These calculated values have been blurred a little, so none is exact.

Result for a pair made of a Mg-on-Hf substitution and an O-site vacancy in HfZrO4 (Pc, an ordered alloy) (remark: the host may rearrange around Mg_Hf–v_O(+2); a lower state of Mg_Hf–v_O(+2) may be missing), approximate DFT (r2SCAN) level, metastable (2+/+) defect level above the top of the valence band: 0.5 eV.
Within the approximate HSE06 with spin–orbit coupling approximation, the shift in the Schottky barrier for electrons for the antimony dopant replacing silicon at site 1 of atomic plane 4 (coordinated by 4 Si) at the interface between silicon and amorphous Ti0.50Si0.50, sample 17 takes the value -0.75 eV.
The table lists the approximate r2SCAN with HSE06 band edges φBn for Ta on top of AlGaN2(10-10) (remark: this method failed its lab check) as 1.69 eV.
The predicted segregation energy per point defect for the Ir Σ11(113) grain boundary with Si substituted at the tight site, using approximate r2SCAN (VASP, on a learned potential's structure, cutoff ev: 450, mesh ang: 32), is about -0.11 eV.
For a system consisting of the TiSe2–monolayer PbI2 interface, the approximate r2SCAN+rVV10 work of separation without relaxation is 0.14 J/m2.
The entry for a pair made of a Sr-on-Hf substitution and a Ti-on-Hf substitution in monoclinic HfO2 records the approximate hybrid DFT (HSE06) metastable (-/2-) defect level below the bottom of the conduction band as about 4.45 eV.
Approximate PBE0 predicts the pairing energy for (Be_{Ga}-Hf_{Ga})^• from Be_{Ga}^× + Hf_{Ga}^• (energy released on pairing) for a pair made of a Be-on-Ga substitution and a Hf-on-Ga substitution in β-Ga2O3 (C2/m) to be about 0.09 eV.
For reference, the approximate r2SCAN with HSE06 band edges φBp for WNi4 on top of ZnO(0001) (remark: this method failed its lab check) is about 2.61 eV.
For the φBp for Tb on top of ZnO(10-10) (remark: this method failed its lab check; 4f levels left out), the approximate r2SCAN with HSE06 band edges value is 2.5 eV.
In approximate DFT (r2SCAN), the (-/2-) defect level above the top of the valence band associated with S on N's site next to a vacancy of Ga in wurtzite GaN (P63mc) (remark: S_N–v_Ga can rearrange into a lower defect) is about 1.3 eV.
We consider O in place of As at the interface of Al0.25Ga0.75As on GaAs(001) (0.78×10¹⁴ per cm²), for which the approximate DFT (r2SCAN) impurity segregation energy (interface minus bulk GaAs) is about -0.6 eV.
The approximate r2SCAN (Ansatz, on a learned potential's structure, mesh ang: 45) number for the segregation energy per point defect of a Σ19(331) grain boundary in Rh with S in hole 1 is -1.30 eV.
